Machine-learning estimates, not calculations

## monoclinic zirconia [P2_1/c, monoclinic], Cu_i-Ge_Zr associate
estimated HSE06 results
pairing energy for neutral pair from neutral constituents (positive if bound): 1.64 eV

## c-boron nitride, Zr_B-Be_B associate
surrogate HSE06 results
remark: shallow levels aren't counted
(1-/0) level relative to the valence band maximum: 5.37 eV

## 2H-molybdenum disulfide [P6_3/mmc, hexagonal], Cr_i-In_Mo associate
ML-HSE06 results
pairing energy for neutral pair from neutral constituents (positive if bound): 3.49 eV

## hafnium oxide (HfO2) [Pca2_1, orthorhombic], Mn_i-N_O associate
estimated HSE06 results
pairing energy for Fermi level at the host's own trapped hole's level (positive if bound): -3.61 eV

## gallium phosphide (GaP), Te–vacancy pair moving on the P sublattice, neutral charge state
estimated r2SCAN results
migration barrier: 3.16 eV

## silicon (Si), Si_i-Ag_Si associate
estimated HSE06 results
remark: shallow levels aren't counted
(1-/0) level relative to the valence band maximum: 1.04 eV

## α-quartz SiO2 [P3221], Ga on Si's site next to interstitial C
surrogate HSE06 results
pairing energy for (Ga_Si–C_i)^{1-} formed from Ga_Si^{1-} + C_i^{0} (positive if bound): 0.46 eV

## ordered ferroelectric HZO [Pc, monoclinic], As interstitial migration, 1+ charge state
surrogate r2SCAN results
migration barrier: 1.14 eV